compound  space group  method  Δn at 589 nm
LiIrHCO$_3$  #62  ML-r2SCAN shifted to the HSE06 gap + spin-orbit coupling  0.6
In2 Mn1 S3 Se1  #1  ML-r2SCAN shifted to the HSE06 gap  0.05
C17H16Cl3N3O  P-1  ML-r2SCAN+rVV10 shifted to the HSE06 gap  0.4
Cl6 K1 Mg1 Y1  #163  ML-r2SCAN+rVV10 shifted to the HSE06 gap  0.019
Mo2 O6 Te1  #38  ML-r2SCAN+U shifted to the HSE06 gap  0.7
Ba1 Ge1 O5 Sn1  #15  ML-r2SCAN shifted to the HSE06 gap  0.04
Cu1 Ge1 La3 S9 Sn1  #194  ML-r2SCAN shifted to the HSE06 gap  0.05
RbLu3MoO8  Pbcm  ML-r2SCAN shifted to the HSE06 gap  0.03
BaPtS3  C2/m  ML-r2SCAN shifted to the HSE06 gap  0.6
H4 K1 Li1 Mo2 N2 O6  #4  ML-r2SCAN shifted to the HSE06 gap  0.06
B6N6H10  C2/c  ML-r2SCAN+rVV10 shifted to the HSE06 gap  0.17
PrGaO3  R-3c  ML-r2SCAN shifted to the HSE06 gap  0.05